# Values estimated by a neural network for known or invented materials

ML-DFT-r2SCAN predicts that the (010) surface of BaAgZnO3 (space group Cm) has a surface energy of 0.81 J/m^2. ML-r2SCAN with HSE06 band edges predicts that N on O's site in RaB2O4 (space group Pbcn) (in the growth that favours it most) (remark: further charges may be stable) has a formation energy ΔE$_{f}$ with the Fermi level at the center of the bandgap of 2.10 eV. ML-r2SCAN with HSE06 band edges predicts that H-terminated diamond(001) contacted by Ag$_{3}$In (remark: this method failed a lab check) has an electron Schottky barrier of 4.91 eV. ML-r2SCAN, quasi-harmonic to first order predicts that cubic La$_{4}$Si$_{23}$ (space group Pm$\bar{3}$n) has a direction-averaged linear expansion coefficient α$_{L}$(300 K) computed with the r2SCAN functional of 11.0 ppm/K.